These calculated values have been blurred a little, so none is exact

approximate HSE06 predicts that Sr replacing a Hf atom next to Sr on the Hf site in monoclinic HfO2 (remark: the host may rearrange around Sr_Hf–Sr_Hf(-2)) has a thermodynamic -2/-4 level above the valence band of 2.4 eV. approximate HSE06 gives S occupying one N site paired with substitutional Sc on the Al site at nearest-neighbour distance in 2H-AlN (remark: at or just beyond a band edge in HSE06) a 0/-1 level, VBM-referenced of 5.81 eV. approximate HSE06 predicts that Be on Si's site next to interstitial F in 4H-SiC (P63mc) (remark: Be_Si–F_i can rearrange into a lower defect) has a (-1/-3) level measured from the valence band maximum of 2.99 eV. approximate HSE06 predicts that the nearest-neighbour pair of the As monovacancy and the B-on-Ga substitution in zinc-blende GaAs (remark: B_Ga–v_As can rearrange into a lower defect) has a transition level above valence band (+3/+1) of -0.09 eV. approximate HSE06 predicts that C on O's site next to Ta on Zr's site in monoclinic ZrO2 (P21/c) (remark: at or just beyond a band edge in HSE06) has a -1/-2 charge-state transition energy above the VBM of 5.24 eV. approximate HSE06 predicts that a complex of magnesium at a boron site and substitutional oxygen on the nitrogen sublattice in h-BN (P63/mmc) has a +1/0 thermodynamic level (from VBM) of 0.76 eV. approximate HSE06 gives the Hf vacancy in HfSiO4 (I41/amd) a 0/-2 ionization level above the VBM of 1.64 eV. approximate HSE06 predicts that the Y-on-Al substitution directly beside a single C atom replacing Al in α-Al2O3 (remark: C_Al–Y_Al(-3) can rearrange into a lower defect; C_Al–Y_Al(-3) is lower with its parts further apart; C_Al–Y_Al(-3) has rearranged away from the named sites) has a (-1/-3) level measured from the valence band maximum of 6.09 eV.